Task: estimate the ML-DD-RSH-CAM result for a europium substitutional on calcium in calcium orthosilicate (#62) (remark: further charges may be stable).
Answer: ε(0/+) − E$_v$ 4.5 eV

Task: estimate the ML-r²SCAN result for a (10-13)-oriented surface of MnOs$_3$Al$_2$ (#164).
Answer: workfunction 4.8 eV

Task: estimate the ML-HSE06 result for Fe4SnC2 (I-42d).
Answer: estimated bandgap 0.0 eV

Q: What does ML-r²SCAN give for the (011) surface of La2IrTa3O12 (P-1)?
A: The surface energy is 1.1 J/m^2.

Task: estimate the ML-r²SCAN+rVV10 result for a Pt (111) contact to monolayer MoSe$_2$.
Answer: unrelaxed separation energy per unit area 1.1 J/m^2

Task: estimate the ML-r²SCAN+rVV10 result for the Ga (010)–polar orthorhombic hafnia-structured HfO$_2$ (100) interface (remark: this method failed a lab check).
Answer: interfacial work of separation 0.9 J/m^2

Q: What does ML-r²SCAN+rVV10 with HSE06 band edges give for monolayer WSe2 on CoSi2(111) (remark: this method failed a lab check)?
A: The n-SBH is 1.5 eV.

Q: What does ML-r²SCAN+U give for a (10-1)-oriented surface of KCrAs$_2$O$_7$ (#2)?
A: The ionization potential (IP) is 6.0 eV.

Q: What does ML-HSE06 give for amorphous Al69La15Si11Y5 oxide (remark: a learned potential made the glass)?
A: The estimated E$_g$ including tail states is 5.4 eV.

Q: What does ML-r²SCAN+rVV10 give for a (010)-oriented surface of In$_2$Ga$_3$Sb$_3$As$_2$ (#44)?
A: The surface energy is 0.6 J/m^2.

Task: estimate the ML-r²SCAN+rVV10 with HSE06 band edges result for a bismuth vacancy defect in BiAuSc$_2$O$_6$ (#8) (remark: further charges may be stable).
Answer: ε(0/+) − E$_v$ 0.6 eV

Q: What does ML-HSE06+SOC give for the ZnTe$_{0.875}$S$_{0.125}$/InP heterojunction, strained to GaSb (110) (remark: this method failed a lab check)?
A: The VBO (ZnS$_{0.125}$Te$_{0.875}$ relative to InP) is 0.1 eV.

Q: What does ML-r²SCAN+rVV10 with HSE06 band edges give for Fm-3m Pt(100) on Pnma YF3(010) (remark: this method failed a lab check)?
A: The n-SBH is 4.6 eV.

Task: estimate the ML-r²SCAN+U result for GaCrBr2F (P4/mmm).
Answer: ΔH$_f$ -1.2 eV atom⁻¹

Q: What does ML-r²SCAN give for a (012)-oriented surface of Y$_3$Mn$_3$Ti$_8$ (#71)?
A: The workfunction is 3.3 eV.

Q: What does ML-r²SCAN give for a (001)-oriented surface of Cu$_3$Fe (#123)?
A: The DFT-r2SCAN NH$_3$ adsorption energy is -0.7 eV.